ML-HSE06 gives IrTi<sub>7</sub>Ca<sub>12</sub>O<sub>20</sub>F<sub>16</sub> (Ima2, No. 46) an electronic part of the relative permittivity (ε<sub>el</sub>) of 3.6.